Surrogate-model predictions

## rhombohedral Zr3O(0001)/cubic SmRh(111) interface
ML-estimated r2SCAN+rVV10 results
work of separation W_sep: 3.6 J/m2

## Al(111) on MgTiO3(0001) (ilmenite structure)
ML-estimated r2SCAN+rVV10 results
remark: this method failed a lab check: a work of adhesion's change between two substrates
work of separation W_sep: 0.7 J/m2

## hexagonal zinc oxide (11-20)/cubic thallium chloride (110) interface
ML-estimated r2SCAN+rVV10 results
work of separation W_sep: 0.6 J/m2

## titanium disilicide (001) [Fddd]/cubic NbRh3(111) interface
ML-estimated r2SCAN+rVV10 results
work of separation W_sep: 5 J/m2

## cubic rhodium(111)/rhombohedral bismuth(01-12) interface
ML-estimated r2SCAN+rVV10 results
work of separation W_sep: 2.7 J/m2

## cubic terbium arsenide (100)/hexagonal hafnium(0001) interface
ML-estimated r2SCAN+rVV10 results
work of separation W_sep: 2.5 J/m2

## cubic niobium(111)/cubic zirconia(111) interface
ML-estimated r2SCAN+rVV10 results
remark: this method failed a lab check: work of separation
work of separation W_sep: 1.9 J/m2

## tetragonal TiGa3(112)/cubic aluminum arsenide (110) interface
ML-estimated r2SCAN+rVV10 results
remark: this method failed a lab check: work of separation
work of separation W_sep: 1.2 J/m2